Surrogate-model predictions

crystal, functional, remark, work of separation (WoS) [J m⁻²]
ThOTe(001) covered by Cu2CdGeSe4(001), surrogate r2SCAN+rVV10, -, 0.49
InGa3N4(010) [wurtzite (11-20)] covered by TiO2(112) [I41/amd], surrogate r2SCAN+rVV10, -, 2
Ti2GaN(10-11) covered by V3Si(110), surrogate r2SCAN+rVV10, -, 3.6
hexagonal NbN(10-11) covered by HoMg(110), surrogate r2SCAN+rVV10, -, 3.03
Pm-3n W(100) on Pm-3m YZn(100), surrogate r2SCAN+rVV10, -, 4.24
NbGe2(10-10) covered by Cr2AlC(0001), surrogate r2SCAN+rVV10, -, 3.88
FeSe2(101) covered by ZnGa2Te4(100), surrogate r2SCAN+rVV10, -, 0.49
AgSbF6(110) covered by CaHBr(001), surrogate r2SCAN+rVV10, -, 0.28
ZnAl2S4(100) covered by SrO2(001), surrogate r2SCAN+rVV10, -, 0.33
Ni3S2(10-11) covered by YAg(110), surrogate r2SCAN+rVV10, -, 2.46
CuGaO2(01-12) covered by Bi2TeO6(110), surrogate r2SCAN+rVV10, -, 0.95
MgI2(0001) covered by YH2(111), surrogate r2SCAN+rVV10, this method failed a lab check: work of separation, 0.21
Pnma BaCeO3(001) on F-43m AlSb(110), surrogate r2SCAN+rVV10, -, 1.61
tetragonal YSi2(101) covered by Co2AlSi2(01-11), surrogate r2SCAN+rVV10, -, 2.33
GaAs(110) covered by β-Co(110), surrogate r2SCAN+rVV10, this method failed a lab check: work of separation, 2.3
HfSi(110) covered by SrSn(111), surrogate r2SCAN+rVV10, -, 1.56